Estimated by a model fitted to DFT

ML-predicted hybrid DFT (HSE06) predicts that the Y_Hf-N_i complex in m-hafnium oxide (remark: shallow levels aren't counted) has a double acceptor level (-2/-1) above E_v of 2.86 eV.

ML-predicted hybrid DFT (HSE06) predicts that the F_C-C_i complex in 4H-silicon carbide has a pair binding energy (Fermi level at the valence band maximum, positive if bound) of -0.33 eV.